Task: estimate the ML-r2SCAN+rVV10 result for the ZrSiSe/1L h-BN junction.
Answer: unrelaxed work of separation W_sep 0.27 J m-2

Task: estimate the ML-r2SCAN meta-GGA result for Al2ZrO5 [No. 63].
Answer: static k value 14.8

Q: What does ML-r2SCAN with HSE06 band edges give for HfSi2 on SiGe (001) (remark: this method failed a lab check)?
A: The electron barrier height is 0.59 eV.

Task: estimate the ML-r2SCAN+rVV10 result for Ba4Nb3AsF26 [P-1].
Answer: hole effective mass mp* 18.0 m_0

Q: What does ML-r2SCAN meta-GGA give for MgZnSn [No. 139]?
A: The predicted energy band gap is 0.00 eV.

Task: estimate the ML-HSE06 on a learned potential's paths result for Pb interstitial migration in Pb2HfSnO6 [No. 107] (ion charge: 2, path: the easiest).
Answer: migration barrier Em 0.08 eV

Q: What does ML-HSE06 hybrid DFT give for a (130)-oriented surface of Zn2O(SO4) [No. 12] (from the bulk band edges)?
A: The ionisation energy is 8.72 eV.

Q: What does ML-r2SCAN+rVV10 give for double-layer CrPS4 (remark: this method failed a lab check)?
A: The interlayer separation energy is 0.254 J m-2.

Q: What does ML-HSE06+D3 give for B8S9(SH)6 [No. 5]?
A: The predicted energy band gap is 3.65 eV.

Q: What does ML-HSE06 hybrid DFT give for a (001)-oriented surface of NaMgV3O9 [No. 14] (from the bulk band edges)?
A: The ionisation energy is 8.51 eV.

Q: What does ML-r2SCAN+rVV10 with HSE06 band edges give for TmTl (111)/SrSe (100) (remark: this method failed a lab check; 4f levels left out)?
A: The electron barrier height is 0.28 eV.

Q: What does ML-r2SCAN+rVV10 with HSE06 band edges give for the MgAl2O4 (100)/ZnIn2Se4 (100) interface?
A: The VBO (film relative to the substrate) is -2.89 eV.